These calculated values have been blurred a little, so none is exact.

The value we adopt for the approximate DFT-HSE06 pairing energy (Fermi level at the valence band maximum, energy released on pairing) of fluorine replacing oxygen paired with a missing oxygen atom in theta-aluminum(III) oxide is about -0.65 eV.
Property: strongest segregation energy; system: iridium containing dissolved osmium at 400 kelvin; approximate DFT-r2SCAN value: about 0.05 eV.
For a system consisting of an AlxGa1−xN (x = 0.9375)/AlxGa1−xN (x = 0.25) heterostructure, strained to GaN (0001) (remark: this method failed a lab check: barrier for holes), the approximate HSE06+SOC valence band offset (Al0.9375Ga0.0625N relative to Al0.25Ga0.75N) is about -0.21 eV.
Result for monolayer BiITe stacked on monolayer ZrSSe, approximate r2SCAN+rVV10 with HSE06 band edges level, conduction band offset (BiITe relative to ZrSSe): about 0.40 eV.
The short answer is that the approximate DFT-r2SCAN metastable (3-/4-) thermodynamic transition level above the valence band edge for B on Be's site next to Li on Be's site in wurtzite BeO (P63mc) (remark: some electrons of B_Be–Li_Be(-4) may be the host's own; B_Be–Li_Be(-4) may not be converged) is about 8.59 eV.
Note that the approximate r2SCAN+rVV10 with HSE06 band edges electron Schottky barrier for the CaCO3(10−14)–Ag(111) interface is about 3.66 eV.
For diffusion of copper-site niobium via copper vacancies in copper, we find the approximate DFT-r2SCAN diffusion activation energy to be 1.74 eV.
Here the pairing energy (neutral pair from neutral constituents, energy released on pairing) for barium replacing hafnium paired with lithium in an interstitial position in baddeleyite-type hafnium(IV) oxide (remark: the host may rearrange around Ba_Hf(0)) is given by approximate DFT-HSE06 as 4.55 eV.
Q: What is the approximate r2SCAN+rVV10 with HSE06 band edges valence band offset (GaS relative to MoTeS) for MoTeS on GaS (remark: this method failed a lab check: barrier for holes)? A: about -0.30 eV.
Question: For a PbHfO3/BiInO3 heterostructure, strained to BiInO3 (001) (remark: this method failed a lab check: barrier for electrons), what is the conduction band offset (BiInO3 relative to PbHfO3) in approximate dielectric-dependent hybrid+SOC? Answer: about -0.29 eV.
In approximate DFT-r2SCAN, the segregation energy from bulk In0.25Ga0.75As associated with O substituting for As at the In0.25Ga0.75As/GaAs(001) heterointerface (1.56×10¹⁴ per cm²) is 0.0 eV.
Density functional theory with approximate DFT-HSE06 puts the migration barrier for 3D percolation for migration of the antimony interstitial in bixbyite scandium sesquioxide (charge state +5) (remark: r2SCAN's barrier changed by +0.54 eV from the smaller supercell to the larger, so it may not be converged in the cell's size) at 2.7 eV.
